ML estimates

At the ML-r²SCAN level, Ga$_{5}$PdLa (No. 8) shows a speed of longitudinal sound waves of 4.26 km s⁻¹.
According to ML-r²SCAN, Ti2CuBi3 (R-3m) has a R at λ = 450 nm of 51.9 %.
According to ML-r²SCAN, Ru$_{5}$Os$_{2}$SiB$_{2}$ (No. 127) (remark: probably metallic, and in good metals electrons carry most of the heat) has a lower limit of lattice thermal conductivity of 1.51 W/m-K.
At the ML-r2SCAN+rVV10 level, Y$_{23}$Si$_{3}$AsSe$_{12}$S$_{7}$ (No. 62) shows an energy of the lowest plasmon mode of 17.4 eV.